Compound	Space group	System	Functional	Remark	Result
Pt$_{3}$PdCu$_{2}$	C2/c, monoclinic	-	ML-r²SCAN	-	plasma frequency 4.1 eV
CuZn2ScO4	P-3m1	W on Cu's site	ML-HSE06	further charges may be stable	transition level above valence band (+1/0) 2.0 eV